# Values estimated by a neural network for possibly hypothetical materials

When triclinic La₃O₄ (space group P-1) is calculated with ML-r²SCAN+rVV10, the enthalpy of formation is -3.54 eV/atom.
When melt-quenched amorphous 67BaO-33ZrO₂ (mol%) is calculated with ML-r2SCAN (remark: a learned potential made the glass), the εs is 17.3.
When cubic ZrMgCu₃Se₄ (space group P-43m) is calculated with ML-r2SCAN, the G is 17.4 GPa.
When an Al dopant on a Si site in tetragonal SiO₂ (silicon dioxide) (space group I-42d) is calculated with ML-HSE06 (remark: further charges may be stable), the transition level ε(-1/0) measured from the VBM is 1.63 eV.
We ran ML-HSE06+SOC on In0.8125Al0.1875As0.875Sb0.125/InAs on Al0.5625Ga0.4375Sb(001) (remark: this method failed a lab check) and found that its conduction-band offset (InAs minus In₀.₈₁₂₅Al₀.₁₈₇₅As₀.₈₇₅Sb₀.₁₂₅) is -0.23 eV.
When Pt2InSe3 (space group P-3m1) is calculated with ML-r2SCAN, the ρ(300 K) is 58 μΩ cm.
When monoclinic WSn₂S₅ (space group P2₁/c) is calculated with ML-r2SCAN, the G is 7.3 GPa.
When Mn7Si (space group Amm2) is calculated with ML-r2SCAN, the bulk elastic modulus is 82 GPa.